According to ML-r2SCAN+rVV10, a (110)-oriented surface of Al<sub>2</sub>CuPN<sub>4</sub> (No. 31) has an ionization potential (IP) of 4.7 eV. At the ML-r²SCAN level, dilute-limit Al incorporation in ω-hafnium shows a ΔH<sub>sol</sub> (elemental solute reference) of -0.5 eV. According to ML-r²SCAN, Cs7Ni15Sn35Hg7Ir14 (Cccm) has a predicted E<sub>gap</sub> of 0.0 eV. According to ML-r²SCAN, melt-quenched amorphous Zn<sub>13</sub>Ge<sub>17</sub>Sb<sub>6</sub>Se<sub>64</sub> (remark: a learned potential made the glass) has a static k value of 11. At the ML model of the study of adsorption in HSE06+D4 (starting from r2SCAN's structures) level, a (110)-oriented surface of LaAl<sub>7</sub>O<sub>12</sub> (No. 2) shows an E<sub>ads</sub> of CO (HSE06+D4) of -0.6 eV. At the ML-r2SCAN with HSE06's shift level, melt-quenched amorphous Hf<sub>0.72</sub>Si<sub>0.28</sub>O<sub>1.333</sub>N<sub>0.444</sub> (remark: a learned potential made the glass; this method failed a lab check) shows a predicted Tauc bandgap E<sub>g</sub> of 4.1 eV. At the ML-r2SCAN+rVV10 level, Zn2Cd6SnSb3Te4 (P-6m2) shows a shear modulus of 15 GPa. At the ML-r²SCAN level, Bi<sub>2</sub>Al<sub>3</sub>PtCa<sub>3</sub> (No. 189) shows a bulk modulus of 58 GPa.